Machine-learning estimates, not calculations

| Crystal | Theory | Work of separation [J/m²] |
|---|---|---|
| orthorhombic V6Si5(010)/orthorhombic MoP2(010) stack | ML-estimated r²SCAN+rVV10 | 2.6 |